Crystal & Space group & Case & Functional & Remark & Result \\
\hline
ordered Zn0.5Hg0.5Te(110) & No. 26 & - & ML-r²SCAN & - & surface energy 0.16 J/m² \\
La2Ge3SbIr2Rh2 & No. 156 & - & ML-r²SCAN & - & plasma frequency 3.74 eV \\
Bi(01-15) (R-3m) contact on AgScO2(01-12) (R-3m) & - & - & ML-r²SCAN+rVV10 with HSE06 band edges & this method failed a lab check & electron barrier 1.45 eV \\
Zr5Si3(0001) (P63/mcm) contact on FeF2(110) (P42/mnm) & - & - & ML-r²SCAN+rVV10 with HSE06 band edges & this method failed a lab check & electron barrier 1.86 eV \\
intermetallic HoYHg(001) & No. 62 & - & ML-r²SCAN & - & work function 3.09 eV \\
amorphous B38Fe56Si6 & - & - & ML-r²SCAN & a learned potential made the glass & density 6.68 g/cm³ \\
Zr18V2O41 (zirconium vanadium oxide) & No. 2 & - & ML-r²SCAN+U & - & hole mass 5.6 m_e \\
AgTiVO5 (silver titanium vanadium oxide) & No. 31 & - & ML-r²SCAN & - & hole mass 6.0 m_e \\
MgTi2O2(PO4)2 & No. 14 & N replacing O (N_O), at the defect's most favorable μ limit & ML-r²SCAN with HSE06 band edges & further charges may be stable & formation energy with Fermi level in mid gap 2.32 eV \\
Ta5Al2C3 (tantalum aluminum carbide) & No. 166 & - & ML-r²SCAN & - & resistivity at 300 K 25.1 μΩ cm \\
Al0.1875Ga0.8125As0.25Sb0.75/AlAs0.625Sb0.375 on InAs(110) & - & - & ML-HSE06 with spin–orbit coupling & this method failed a lab check & hole barrier from the first layer into the second 0.49 eV \\
amorphous In36Ge33Zn31 oxide & - & - & ML-r²SCAN+rVV10 & a learned potential made the glass & formation energy -1.72 eV/atom \\
Cu2ZnGeTeS3 & No. 8 & Sb replacing Ge (Sb_Ge) & an ML model of the study of a defect (r²SCAN, against HSE06's band edges) & further charges may be stable & defect's formation energy in mid-gap, under the growth that favours it 1.30 eV \\
Zr2SnO2 & I4/mmm & - & ML-r²SCAN & - & energy of formation -2.34 eV per atom \\
amorphous In61Sr39 oxide & - & - & ML-r²SCAN+rVV10 & a learned potential made the glass & Young's modulus 76 GPa \\
CaP7 & P21/c & Pm on Ca's site & ML-DD-RSH-CAM & further charges may be stable; 4f levels left out & transition level above valence band (+1/0) 1.60 eV \\